Approximate values: calculated results with some random noise added.

[approximate r2SCAN] The GB segregation free energy for a solid solution of platinum in silver at a temperature of 450 K is about 0.04 eV.
Question: For a solid solution of fluorine in titanium at a temperature of 900 K, what is the GB segregation free energy in approximate r2SCAN? Answer: 0.02 eV.
We consider a solid solution of fluorine in aluminum at a temperature of 800 K, for which the approximate r2SCAN GB segregation free energy is about -1.0 eV.
If approximate r2SCAN is used for a solid solution of fluorine in palladium at a temperature of 700 K, the resulting GB segregation free energy is -0.79 eV.
Here the GB segregation free energy for a solid solution of iron in copper at a temperature of 450 K is given by approximate r2SCAN as about -0.28 eV.
The approximate r2SCAN result for the GB segregation free energy of Zn in Pt at 650 K is 0.00 eV.
For a system consisting of a solid solution of cobalt in copper at a temperature of 550 K, the approximate r2SCAN GB segregation free energy is about -0.08 eV.
Our approximate r2SCAN estimate of the GB segregation free energy for Tl in Ti at 600 K is -0.16 eV.
System: a solid solution of fluorine in titanium at a temperature of 900 K; functional: approximate r2SCAN; GB segregation free energy: -0.2 eV.
Here the GB segregation free energy for In in Ir at 400 K is given by approximate r2SCAN as about -0.75 eV.
The approximate r2SCAN functional places the GB segregation free energy for a solid solution of aluminum in silver at a temperature of 450 K at -0.22 eV.
The table lists the approximate r2SCAN GB segregation free energy for a solid solution of calcium in nickel at a temperature of 550 K as -1.70 eV.
The value we adopt for the approximate r2SCAN GB segregation free energy of a solid solution of phosphorus in molybdenum at a temperature of 600 K is -1.84 eV.
Going by approximate r2SCAN, the GB segregation free energy for a solid solution of magnesium in tantalum at a temperature of 850 K should be -0.67 eV.
Entry for a solid solution of boron in copper at a temperature of 500 K: approximate r2SCAN GB segregation free energy = about -1.5 eV.
